# Neural-network predictions for known or invented materials (not calculations)

Calculations on PdPtBi6 (space group C2/m, no. 12) with ML-DFT (r2SCAN) (remark: without LO-TO splitting) yield a highest Γ-point phonon frequency of 155 cm^-1.
With ML-DFT (r2SCAN), we obtain for Sr3CdSn4O12 (space group Pm, no. 6) a static relative permittivity of 16.7.
With ML-r2SCAN with HSE06's shift, we obtain for non-crystalline 71HfO2-26SiO2-3SrO (mol%) (remark: a learned potential made the glass; this method failed a lab check) an estimated Tauc optical gap of 5.72 eV.
Calculations on KYPt3AuTl2In2(100) surface (space group Pm, no. 6) with ML-DFT (PBEsol) yield a specific surface energy of 0.54 J/m2.
Calculations on BaRaMgZnS4 (space group P2_1, no. 4) with ML-r2SCAN+rVV10 yield an estimated bandgap energy of 2.82 eV.
Calculations on amorphous Al0.7Sc0.3O1.5 on GaP with ML-r2SCAN with hybrid band edges (remark: a learned potential made the glass; this method failed a lab check) yield a conduction-band offset ΔE_c (Al0.7Sc0.3O1.5 relative to GaP) of 1.83 eV.
Calculations on CuAgGe2SbAs2S (space group Pca2_1, no. 29) with ML-r2SCAN+rVV10 (remark: without LO-TO splitting) yield a highest Γ-point phonon frequency of 320 cm^-1.
With ML-DFT (r2SCAN), we obtain for GeRuTe (space group P2_1/c, no. 14) (temp. 300 K) a monoisotopic lattice thermal conductivity of 16.0 W/m·K.
Calculations on amorphous Lu35As15Te50 with ML-DFT (r2SCAN) (remark: a learned potential made the glass) yield an ε(0) of 19.1.
With ML-HSE06 on a learned potential's paths, we obtain for migration of the gadolinium vacancy in GdNbO4 (gadolinium niobate) (space group C2/c, no. 15) (ion charge: 3, path: the easiest) a migration energy barrier of 3.09 eV.
With ML-r2SCAN+rVV10, we obtain for Rh6RuTe8(10-13) surface (space group P-3m1, no. 164) a specific surface energy of 0.84 J/m2.
With ML-r2SCAN with HSE06 band edges, we obtain for S on H's site in C8H5CuN2O2 (space group P21/c) (in the growth that favours it most) (remark: further charges may be stable) a formation energy with the Fermi level at midgap of 1.73 eV.